Estimates, from a fitted model

ML-estimated volume per atom [Å³]
InFe₃O₆ = 11.01
Hf₃Al₅ = 17.74
CoHf₃S₁₀SiTl₂ = 22.6
Ca13Sn10H12O34F10 (R-3) = 12.46
Ba₄TiRu₃O₁₂ = 13.53
ErSCl₀.₉₇₅I₀.₀₂₅ = 26.5
AsBHO₉P₂Rb = 13.07
Na₄Fe₃CoAs₃O₁₅ = 12.46
CeAgPd2 = 18.86
BaAg₂SiSe₄ = 25.8
V2Ni3S8 = 17.46
RbCe₂Cu₃S₅ = 21.7
BaSc2CdO5 = 13.71
LiEuO₂ = 12.55
K16Y4Te2S3N6 = 27.3
K₂Hg₃Se₄ = 28.9
Li4GaPO6 = 10.02
Rb₃P₄Bi₃H₂O₁₇ (Pnna) = 14.47
Ce₃CoInS₇ = 22.8
SrNi₂O₄ (P2/c) = 11.81
Cs2KYbCl6 (Fm-3m) = 33.4
Cu(OF₃)₂ = 13.35
Sr₂BiOsO₆ = 14.38
Cr₃NiGa₂N = 11.98